Estimates, from a fitted model

# ML-estimated band gap energy [eV]; ML-estimated Debye temperature [K]; ML-estimated thermal conductivity λ [W m⁻¹ K⁻¹]; ML-estimated shear modulus [GPa]; ML-estimated bulk modulus [GPa]
In1.05Cu0.82Se2.18: 1.03 209 3.42 19.8 46.4
wurtzite-stannite ZnAg2GeS4: 2.47 254 0.67 20.4 62
Cl4 Co1 Ga1: 3.20 186 1.62 8.7 17.2
Be2CrPO6: 3.63 717 6.8 80 127
As3 Cs1 O12 Ti2: 3.17 422 2.54 43.7 62
FeAl1.71Ga0.29O4 [Fd-3m, cubic]: 3.07 673 6.1 87 207
Ga0.71In0.29As0.79Sb0.21: 0.73 284 5.5 35.9 66
Cu1 Ge1 O1 P1: 1.50 312 5.6 31.3 56